Machine-learning estimates, not calculations

{"compound": "Bi2O2Se(112) [I4/mmm] deposited on AlInN2(010) [Pmc2_1] [wurtzite (10-10)]", "method": "ML-estimated r2SCAN+rVV10", "work per unit area to separate the interface into two free surfaces [J/m²]": 1.8}
{"compound": "Ti3Se4(10-10) [P6_3/m] deposited on TmAu(110) [Pm-3m]", "method": "ML-estimated r2SCAN+rVV10", "work per unit area to separate the interface into two free surfaces [J/m²]": 1.94}
{"compound": "PbTiO3(100) [P4mm] deposited on La2O2Se(01-11) [P-3m1]", "method": "ML-estimated r2SCAN+rVV10", "work per unit area to separate the interface into two free surfaces [J/m²]": 1.49}
{"compound": "Ag(110) [Fm-3m] deposited on Ta(100) [Im-3m]", "method": "ML-estimated r2SCAN+rVV10", "work per unit area to separate the interface into two free surfaces [J/m²]": 3.24}